Surrogate-model predictions

We ran estimated r2SCAN+rVV10 on Pm-3m Sc3InN(110) on Fm-3m BaF2(110) (remark: this method failed a lab check: work of separation) and found that its W_sep is 1.6 J/m².
We ran estimated r2SCAN+rVV10 on rhombohedral KYS2(10-14) with a cubic CsF(100) overlayer and found that its W_sep is 0.7 J/m².
We ran estimated r2SCAN+rVV10 on tetragonal TiAl3(101) with an α-Pt2Si(101) overlayer and found that its W_sep is 3.5 J/m².
When orthorhombic Ag2SO4(011) with an antifluorite K2Te(110) overlayer is calculated with estimated r2SCAN+rVV10, the W_sep is 1.1 J/m².
We ran estimated r2SCAN+rVV10 on tetragonal BaO2(001) with a cubic AlP(100) overlayer and found that its W_sep is 1.3 J/m².
When monoclinic CuAl(10-1) with a γ′-Cu3Al(001) overlayer is calculated with estimated r2SCAN+rVV10, the W_sep is 3.4 J/m².
When orthorhombic GeSe(100) with a tetragonal LaCuOS(101) overlayer is calculated with estimated r2SCAN+rVV10, the W_sep is 0.7 J/m².
When Zr(0001) on top of TaB(111) (CrB structure) is calculated with estimated r2SCAN+rVV10 (remark: this method has passed no lab check, and failed one on pairs that react), the W_sep is 4.7 J/m².
When β′-TaRu(110) with a cubic ScAl3(100) overlayer is calculated with estimated r2SCAN+rVV10, the W_sep is 3.9 J/m².
We ran estimated r2SCAN+rVV10 on tetragonal Ba2ZnN2(001) with a cubic LiCl(100) overlayer and found that its W_sep is 0.4 J/m².
When Im-3m Cs(110) on P63/mmc Cd(0001) is calculated with estimated r2SCAN+rVV10, the W_sep is 0.6 J/m².
When Li(110) on SnO2(101) (rutile structure) is calculated with estimated r2SCAN+rVV10 (remark: this method failed a lab check: a work of adhesion's change between two substrates), the W_sep is 3.6 J/m².
We ran estimated r2SCAN+rVV10 on Td-TaIrTe4(001) with a cubic BaMoO3(110) overlayer and found that its W_sep is 0.4 J/m².
We ran estimated r2SCAN+rVV10 on C2/m TaAs2(20-1) on I4/mmm Sr4As2O(001) (remark: this method failed a lab check: work of separation) and found that its W_sep is 1 J/m².
When cubic Ge(110) with a rhombohedral CaPtF6(01-12) overlayer is calculated with estimated r2SCAN+rVV10, the W_sep is 0.8 J/m².
We ran estimated r2SCAN+rVV10 on cubic Cu3TaS4(110) with an orthorhombic Sb2S3(100) overlayer and found that its W_sep is 0.5 J/m².